Machine-learning estimates, not calculations

{"compound": "θ-Al2O3", "space_group": "C2/m", "system": "Sn_Al substitution beside Hf in place of one Al atom", "method": "estimated HSE06", "remark": "shallow levels aren't counted", "thermodynamic charge transition level (-1/-2) from the valence band [eV]": 6.05}
{"compound": "cubic Y2O3", "space_group": "Ia-3", "system": "Hf on the Y site next to a Sr_Y substitution", "method": "surrogate HSE06", "remark": "shallow levels aren't counted", "ε(0/-1) − E_V [eV]": 5.4}
{"compound": "monoclinic HfO2", "space_group": "P21/c", "system": "Ba_Hf-I_O pair", "method": "surrogate HSE06", "remark": "shallow levels aren't counted", "-1/-3 charge-state transition energy above the VBM [eV]": 5.38}
{"compound": "4H-SiC", "system": "interstitial F next to interstitial Na", "method": "surrogate HSE06", "remark": "shallow levels aren't counted", "position of the +2/0 level above the VBM [eV]": 0.57}